Estimates, from a fitted model

# ML-estimated Young's modulus E [GPa]; ML-estimated Debye temperature [K]
Ta7P6 is 293 410
ZnAsCo is 125 330
Ti0.5W0.5C is 519 690
CdP (#61) is 79 260
Ir0.74Ru0.26Ge is 183 240
Y2As4O13 is 173 520
Y6DyAl7Fe2Ge4 is 148 380
H4HfC4N is 42.8 310